Estimated by a model fitted to DFT

compound  symmetry  system  functional  remark  result
rhombohedral LaAlO3  -  Cu on La's site next to interstitial H  ML-predicted HSE06  -  defect-pair binding energy for Cu_La(-2) + H_i(+1) → Cu_La–H_i(-1) 1.4 eV
β-Ga2O3  -  S substituting for O immediately neighbouring one La atom in place of a host Ga atom  ML-estimated HSE06  shallow levels aren't counted  ε(+4/+2) − E_V 1.28 eV
C  Fd-3m  V_C vacancy paired with a Li_i interstitial  surrogate HSE06  shallow levels aren't counted  transition level above valence band (0/-1) 2.59 eV
α-Al2O3  -  complex of Be replacing an Al atom and substitutional N on the O sublattice  ML-predicted HSE06  shallow levels aren't counted  ε(+2/+1) referenced to the valence band edge 1.98 eV
wurtzite AlN  -  nearest-neighbor pair of Ge on the Al site and As at a N site  ML-HSE06  shallow levels aren't counted  +2/+1 level below the conduction band minimum 5.05 eV
crystalline InGaZnO4, with Ga and Zn ordered in rows  -  substitutional S on the O site directly beside O on the In sublattice  ML-HSE06  -  energy gain upon O_In(-1) + S_O(0) → O_In–S_O(-1) 1.51 eV
AlAs  F-43m  N migration by the vacancy mechanism, zinc-blende, on As's site, paired with a vacancy of As, charge -1  surrogate r2SCAN  -  diffusion barrier 2.58 eV
2H-WS2  P63/mmc  Te on the S site next to Ti replacing a W atom  estimated HSE06  -  neutral binding energy 0.28 eV
monoclinic HfO2  P21/c  Be_Hf-S_O complex  surrogate HSE06  -  binding energy of the 0 complex 3.2 eV
diamond cubic Si  Fd-3m  As substituting for Si next to a Mn atom at an interstitial site  ML-predicted HSE06  shallow levels aren't counted  transition level below conduction band (+1/0) 0.28 eV
orthorhombic Si2N2O  -  complex of the nitrogen vacancy and a vacancy on the nitrogen site  ML-predicted HSE06  -  binding energy associated with v_N(+1) + v_N(+1) → v_N–v_N(+2) -0.33 eV
alpha-quartz SiO2  -  complex of B on the Si site and a missing Si atom  estimated HSE06  shallow levels aren't counted  thermodynamic charge transition level (+1/0) from the valence band 0.7 eV
BAs  F-43m  interstitial tantalum diffusion, zinc-blende, charge +2  surrogate HSE06  -  migration barrier 2.67 eV
2H-MoS2  P63/mmc  complex of beryllium replacing a molybdenum atom and beryllium in place of one molybdenum atom  surrogate HSE06  -  association energy for Be_Mo(-2) + Be_Mo(-1) → Be_Mo–Be_Mo(-3) 0.3 eV
zinc-blende GaAs  -  vacancy-assisted Mn on Ga sites (with V_Ga) carrying total charge -1  ML-r2SCAN  -  long-range migration barrier 2.08 eV
4H-SiC  P63mc  Ti substituting for C directly beside Ge on the Si sublattice  ML-predicted HSE06  -  complex binding energy for total charge +1 0.2 eV